Within ML-r²SCAN+rVV10 with HSE06 band edges, the YP(100)/CrSBr(001) interface (remark: this method failed a lab check) is found to have an electron barrier height of 0.23 eV.

the tetragonal YSi2(001)/Sb2TeSe2(0001) interface was studied in ML-r²SCAN+rVV10 with HSE06 band edges (remark: this method failed a lab check), where its electron barrier height equals -0.14 eV.